Estimated by a model fitted to DFT

[ML-predicted HSE06] θ-Al2O3 in C2/m, Fe on Al's site next to W on Al's site: E_b for Fermi level at the valence band maximum (positive = bound) = -1.1 eV
[ML-predicted HSE06] aluminum nitride (AlN), In–vacancy defect pair (In_{Al}–V_{N}): E_b for In_{Al} (q = 0) + V_{N} (q = +2) → (In_{Al}-V_{N}) (q = +2) (positive = bound) = 0.68 eV
[ML-predicted HSE06] 4H-SiC in P63mc, C on Si's site next to K on C's site: E_b for C_{Si} (q = 0) + K_{C} (q = +1) → (C_{Si}-K_{C}) (q = +1) (positive = bound) = 2.72 eV
[surrogate HSE06] beta-Ga2O3 in C2/m, Be on Ga's site next to Mo on Ga's site: E_b for Be_{Ga} (q = -1) + Mo_{Ga} (q = +3) → (Be_{Ga}-Mo_{Ga}) (q = +2) (positive = bound) = 1.4 eV
[ML-HSE06] monoclinic ZrO2 in P21/c, Si on O's site next to interstitial Cu: E_b for neutral pair from neutral constituents (positive = bound) = 2.79 eV
[estimated HSE06] IGZO (InGaZnO4) in #10, La–vacancy defect pair (La_{Ga}–V_{Ga}), chemically ordered alloy: E_b for neutral pair from neutral constituents (positive = bound) = 1.13 eV
[estimated HSE06] 2H-tungsten diselenide, Al–Nb defect pair (Al_{W}–Nb_{W}): E_b for Al_{W} (q = 0) + Nb_{W} (q = -1) → (Al_{W}-Nb_{W}) (q = -1) (positive = bound) = 0.07 eV
[surrogate HSE06] ferroelectric orthorhombic hafnium oxide, B–K defect pair (B_{Hf}–K_{i}): E_b for B_{Hf} (q = -1) + K_{i} (q = +1) → (B_{Hf}-K_{i}) (q = 0) (positive = bound) = 1.34 eV